## KCeAgSe3 in P21/m
ML-HSE06, on the structure from r2SCAN+rVV10 results
electronic permittivity in HSE06: 6.52

## SrSn3Se4 in Pm
ML-r2SCAN and r2SCAN+rVV10 results
electronic permittivity: 13.4

## C4H8N2OS in P21/c
ML-HSE06 results
electronic permittivity: 2.78

## Ag3TaSe4 in I-42m
ML-r2SCAN results
electronic permittivity by r2SCAN: 7.12

## orthorhombic Gd2TiO5
ML-r2SCAN results
electronic permittivity: 4.27

## Si2Ir2PtWSe12 in P-1
ML-r2SCAN results
electronic permittivity by r2SCAN: 10.1

## manganese(I) chloride (MnCl) in Cmcm
ML-HSE06 results
electronic permittivity: 4.20

## Na2GeTe3 in P2_1/c
ML-r2SCAN results
electronic permittivity by r2SCAN: 6.94